# Predictions of a model fitted to DFT (not calculations)

Compound  Symmetry  Functional  Linear spin-splitting coefficient of the conduction band [eV Å]
Cl10Mg3Tl4  I4/mmm  ML-r2SCAN + SOC  0.0000